- rhombohedral Al2 Mn13 P6 Si3 Ta8 (space group R-3m), neutral vacancy on the aluminum sublattice (V_Al): ML-DFT-r2SCAN vacancy-induced change in total magnetic moment 0.06 Bohr magnetons
- BaW3O9 (space group P21/m), neutral O vacancy: ML-DFT-r2SCAN vacancy-induced change in total magnetic moment 0.01 Bohr magnetons
- Sc36C19 (space group Cm), neutral C vacancy: ML-DFT-r2SCAN vacancy-induced change in total magnetic moment 0.01 Bohr magnetons
- cubic Cu1 Ga2 Se4 (space group Fd-3m), neutral vacancy on the copper sublattice (V_Cu): ML-DFT-r2SCAN vacancy-induced change in total magnetic moment 0.00 Bohr magnetons
- tetragonal Co2 Ge1 Mg1 Te4 (space group I-42m), neutral vacancy on the tellurium sublattice (V_Te): ML-r²SCAN+rVV10 vacancy-induced change in total magnetic moment 0.01 Bohr magnetons
- trigonal Bi1 Ir2 O6 (space group P-31m), neutral vacancy on the oxygen sublattice (V_O): ML-DFT-r2SCAN vacancy-induced change in total magnetic moment 0.02 Bohr magnetons
- monoclinic Bi4 Cr1 Ga7 O18 (space group P2), neutral vacancy on the oxygen sublattice (V_O): ML-DFT-r2SCAN vacancy-induced change in total magnetic moment 0.00 Bohr magnetons
- cubic Bi1 C1 La3 (space group Pm-3m), neutral vacancy on the carbon sublattice (V_C): ML-DFT-r2SCAN vacancy-induced change in total magnetic moment 0.01 Bohr magnetons
- orthorhombic Nb1 O6 Rb1 Te1 (space group Ima2), neutral vacancy on the oxygen sublattice (V_O): ML-DFT-r2SCAN vacancy-induced change in total magnetic moment 0.00 Bohr magnetons
- U3Sc2C5 (space group C2/m), neutral C vacancy: ML-DFT-r2SCAN vacancy-induced change in total magnetic moment 1.35 Bohr magnetons
- orthorhombic Cs3 Pt2 Rb1 Se4 (space group Immm), neutral vacancy on the selenium sublattice (V_Se): ML-r²SCAN+rVV10 vacancy-induced change in total magnetic moment 0.00 Bohr magnetons
- tetragonal Au2 Mg1 Sc2 (space group P4/mbm), neutral vacancy on the magnesium sublattice (V_Mg): ML-DFT-r2SCAN vacancy-induced change in total magnetic moment 0.00 Bohr magnetons
- Zn6Ge3As3N13 (space group Cmc21), neutral Zn vacancy: ML-DFT-r2SCAN vacancy-induced change in total magnetic moment 0.74 Bohr magnetons
- orthorhombic Cu2 Mn1 Te3 (space group Imm2), neutral vacancy on the copper sublattice (V_Cu): ML-DFT-r2SCAN vacancy-induced change in total magnetic moment -0.41 Bohr magnetons
- monoclinic As1 Ba3 Cs1 Te2 (space group P2_1), neutral vacancy on the tellurium sublattice (V_Te): ML-DFT-r2SCAN vacancy-induced change in total magnetic moment 0.01 Bohr magnetons
- Li4Mn3Ti5Br16 (space group P21), neutral Br vacancy: ML-r²SCAN+U vacancy-induced change in total magnetic moment 0.94 Bohr magnetons
- tetragonal Na2 O1 Sb1 Y1 (space group P4/mmm), neutral vacancy on the antimony sublattice (V_Sb): ML-DFT-r2SCAN vacancy-induced change in total magnetic moment 0.01 Bohr magnetons
- monoclinic Be1 Cu2 S2 Si1 Te2 (space group C2), neutral vacancy on the tellurium sublattice (V_Te): ML-DFT-r2SCAN vacancy-induced change in total magnetic moment 0.00 Bohr magnetons
- monoclinic Ga3 S6 Sc1 (space group P2_1/m), neutral vacancy on the sulfur sublattice (V_S): ML-r²SCAN+rVV10 vacancy-induced change in total magnetic moment 0.00 Bohr magnetons
- Ba2MgTeO6 (space group P-3m1), neutral O vacancy: ML-DFT-r2SCAN vacancy-induced change in total magnetic moment 0.00 Bohr magnetons
- tetragonal Bi2 I1 O4 Pr1 (space group P4/mmm), neutral vacancy on the oxygen sublattice (V_O): ML-DFT-r2SCAN (remark: 4f moments left out) vacancy-induced change in total magnetic moment 0.00 Bohr magnetons
- monoclinic Mg3 N6 Te2 (space group C2/m), neutral vacancy on the nitrogen sublattice (V_N): ML-r²SCAN+rVV10 vacancy-induced change in total magnetic moment 0.96 Bohr magnetons
- trigonal Ir7 N3 O6 (space group P-31m), neutral vacancy on the nitrogen sublattice (V_N): ML-DFT-r2SCAN vacancy-induced change in total magnetic moment 0.01 Bohr magnetons
- tetragonal Ba1 O6 S1 Ta1 (space group P4_2nm), neutral vacancy on the oxygen sublattice (V_O): ML-DFT-r2SCAN vacancy-induced change in total magnetic moment 0.00 Bohr magnetons